crystal & symmetry & system & method & remark & result \\
\hline
Cu₂SiSe₃(010)/Nd₂O₂Te(103) & - & - & ML-r²SCAN+rVV10 & this method failed a lab check & work of separation per unit area 0.81 J m⁻² \\
CdSiO₃ & No. 148 & - & ML-r2SCAN meta-GGA & - & electronic contribution to the dielectric constant 3.74 \\
Sn₃GeSe₄ & No. 6 & H interstitial, in the growth environment that most promotes this defect & ML-r²SCAN+rVV10 with HSE06 band edges & further charges may be stable & formation energy (EF = Eg/2) 1.52 eV \\
amorphous Ca0.6Al0.4O1.2 on 4H-SiC & - & - & ML-r²SCAN with hybrid band edges & a learned potential made the glass; this method failed a lab check & electron tunneling barrier 0.26 eV \\